- Ta(110) in contact with Y₂SiO₅(1̄11): ML-r²SCAN+rVV10 with HSE06 band edges ΦBn 2.30 eV
- CoAl(110) in contact with Ca-ended CaZrO₃(010): ML-r²SCAN+rVV10 with HSE06 band edges ΦBn 1.86 eV
- Re(0001) in contact with LaInO₃(100): ML-r²SCAN+rVV10 with HSE06 band edges ΦBn 1.20 eV
- NiAl(110) on Al2SiO5(001) (andalusite structure): ML-r²SCAN+rVV10 with HSE06 band edges ΦBn 3.39 eV
- Ti(0001) in contact with tetragonal zirconia-structured ZrO₂(101): ML-r²SCAN+rVV10 with HSE06 band edges ΦBn 1.14 eV
- V(110) in contact with LiYF₄(112): ML-r²SCAN+rVV10 with HSE06 band edges ΦBn 3.50 eV
- Os(0001) in contact with ThO₂(111): ML-r²SCAN+rVV10 with HSE06 band edges ΦBn 2.70 eV
- Sr(001) on CaSnO3(001) (orthorhombic perovskite structure): ML-r²SCAN+rVV10 with HSE06 band edges ΦBn 0.02 eV